Estimated by a model fitted to DFT

formula  method  remark  result
rhombohedral MoB2(10-14) on a fcc Pt(100) substrate  surrogate r²SCAN+rVV10  -  work of separation (WoS) 4.58 J/m^2
Ni(001) on a Ga-terminated Ti2GaC(0001) substrate  surrogate r²SCAN+rVV10  this method has passed no lab check, and failed one on pairs that react  interfacial cleavage energy 4.39 J/m^2
L12 Ni3Si(100) on a hexagonal Sr(10-11) substrate  surrogate r²SCAN+rVV10  -  work of separation (WoS) 2.4 J/m^2
Al(111) on an Al2SiO5(001) substrate  surrogate r²SCAN+rVV10  this method failed a lab check: a work of adhesion's change between two substrates  interfacial cleavage energy 0.83 J/m^2
cubic Rb3AuO(110) on a cubic ScAuSn(110) substrate  surrogate r²SCAN+rVV10  -  work of separation (WoS) 1.41 J/m^2
hexagonal Co(0001) on an α-Mg3Sb2(0001) substrate  surrogate r²SCAN+rVV10  this method failed a lab check: work of separation  work of separation (WoS) 1.92 J/m^2
orthorhombic V3B4(001) on a δ-ZnCl2(100) substrate  surrogate r²SCAN+rVV10  this method failed a lab check: work of separation  work of separation (WoS) 1.66 J/m^2
tetragonal Hf3Si2(110) on a bcc W(110) substrate  surrogate r²SCAN+rVV10  -  work of separation (WoS) 5.3 J/m^2
P-3m1 SiTe2(01-11) on Fdd2 Ba3P4(010)  surrogate r²SCAN+rVV10  this method failed a lab check: work of separation  work of separation (WoS) 0.75 J/m^2
fluorite-type PrH2(111) on a body-centered tetragonal In(110) substrate  surrogate r²SCAN+rVV10  -  work of separation (WoS) 1.2 J/m^2
tetragonal TaP(101) on a zircon-type HfSiO4(100) substrate  surrogate r²SCAN+rVV10  this method failed a lab check: work of separation  work of separation (WoS) 1.43 J/m^2
cubic ZrB12(100) on a rock-salt ThSe(100) substrate  surrogate r²SCAN+rVV10  -  work of separation (WoS) 2.52 J/m^2